crystal & symmetry & system & theory & valence band maximum below the vacuum level [eV] \\
\hline
CrBaO$_4$(1 1 0) & Cmcm & from the bulk band edges & ML-HSE06 & 8.3 \\
Ti$_3$CaSr$_2$O$_9$(1 1 1) & Fmm2 & from the bulk band edges & ML-r2SCAN & 5.8 \\